Surrogate-model predictions

zinc-blende GaAs, Cu on Ga's site next to Mg on Ga's site / ML-predicted HSE06 / reaction energy gain for Cu_Ga(-2) + Mg_Ga(-1) → Cu_Ga–Mg_Ga(-3): -0.55 eV
beta-Ga2O3 (C2/m), Fe at a site normally held by Ga immediately neighbouring Ti substituting for Ga / estimated HSE06 / complex binding energy for total charge -1: 0.04 eV
2H-WS2, Re_W-Sn_W pair / ML-HSE06 (remark: shallow levels aren't counted) / 0/-1 charge-state transition energy above the VBM: 0.11 eV
zinc-blende AlAs, Mg_Al-V_Al complex / surrogate HSE06 / reaction energy gain for Mg_Al(-1) + v_Al(0) → Mg_Al–v_Al(-1): 0.2 eV
hexagonal La2O3, N replacing an O atom paired with Ta on the La site / estimated HSE06 (remark: shallow levels aren't counted) / location of ε(-2/-3) above the valence band edge: 5.19 eV
zinc-blende GaP, Lu_Ga-Se_P pair / estimated HSE06 / binding energy evaluated at the conduction band's bottom: 0.11 eV
monoclinic HfO2 (P21/c), Cd on Hf's site next to a vacancy of Hf / estimated HSE06 (remark: shallow levels aren't counted) / transition level above valence band (-3/-4): 2.42 eV
beta-Si3N4 (P63/m), B substituting for Si paired with substitutional Sn on the Si site at nearest-neighbour distance / ML-predicted HSE06 (remark: shallow levels aren't counted) / transition level above valence band (0/-1): 0.9 eV
3C-SiC, B on Si's site next to Cl on C's site / ML-HSE06 / complex binding energy for total charge 0: 2.2 eV
CaF2 (Fm-3m), +1 state of vacancy-assisted Sb on Ca sites (with V_Ca), fluorite-type / ML-estimated HSE06 / diffusion barrier: 2.79 eV
diamond cubic Si, nearest-neighbor pair of Bi in place of one Si atom and an Al_Si substitution / estimated HSE06 / binding energy at E_F = the valence band's top: 0.67 eV
ZrSiO4 (I41/amd), interstitially diffusing S [-2], zircon-type / ML-predicted r2SCAN / rate-limiting migration barrier: 0.46 eV
W (Im-3m), La hopping via vacancies, bcc, on W's site, paired with a vacancy of W / ML-predicted r2SCAN / migration enthalpy: 2.31 eV
monoclinic ZrO2, complex of a single As atom replacing O and N on the O sublattice at nearest-neighbour separation / ML-HSE06 / binding energy of the pair in charge state 0: 1.31 eV
zinc-blende ZnSe (F-43m), complex of an empty Zn lattice site and Cu at a site normally held by Zn at nearest-neighbour separation / ML-predicted HSE06 (remark: shallow levels aren't counted) / ε(0/-1) above the valence band maximum: 0.63 eV
cubic BN, Ta substituting for B in the first coordination shell of substitutional Se on the N site / surrogate HSE06 / binding energy when E_F lies at mid-gap: -1.04 eV